Values estimated by a neural network for real and hypothetical materials (not first-principles results)

Calculations on Sn6As2Cr3Se (C2/m) with ML-DFT-r2SCAN yield an ε_2^inter(3 eV) of 20. Calculations on MgPd3Rh (P21/m, monoclinic) with ML-DFT-r2SCAN yield an ε_2^inter(3 eV) of 12. Calculations on Ga3Ir2Mg5Ni4Y10 (C2, monoclinic) with ML-DFT-r2SCAN yield an ε_2^inter(3 eV) of 11. With ML-DFT-r2SCAN, we obtain for As4LaTh4Y (P4/mmm, tetragonal) an ε_2^inter(3 eV) of 10. With ML-r2SCAN+rVV10, we obtain for AlBiV3 (R3m, rhombohedral) an ε_2^inter(3 eV) of 21. Calculations on Mg3P4Pd2 (C2/m, monoclinic) with ML-DFT-r2SCAN yield an ε_2^inter(3 eV) of 12. Calculations on AlCuSn2 (Cmce, orthorhombic) with ML-DFT-r2SCAN yield an ε_2^inter(3 eV) of 13. Calculations on NiMg3Ge2 (P63/mmc) with ML-DFT-r2SCAN yield an ε_2^inter(3 eV) of 17. Calculations on VNb14Au (P4/mmm) with ML-DFT-r2SCAN yield an ε_2^inter(3 eV) of 18. Calculations on Cu2Pd5Si (Pbam, orthorhombic) with ML-DFT-r2SCAN yield an ε_2^inter(3 eV) of 10. With ML-DFT-r2SCAN, we obtain for Bi2Pd9Re (P4/mmm, tetragonal) an ε_2^inter(3 eV) of 15. With ML-DFT-r2SCAN, we obtain for Y2Rh2Zr (P4/mbm) an ε_2^inter(3 eV) of 16. With ML-r2SCAN+rVV10, we obtain for AuIrO4 (Cmmm) an ε_2^inter(3 eV) of 6.0. Calculations on CoGe3Tm (Pmmn, orthorhombic) with ML-DFT-r2SCAN yield an ε_2^inter(3 eV) of 18. Calculations on La8P (C2/m, monoclinic) with ML-DFT-r2SCAN yield an ε_2^inter(3 eV) of 9. Calculations on Cu2In2LaSc (P3m1, trigonal) with ML-DFT-r2SCAN yield an ε_2^inter(3 eV) of 11.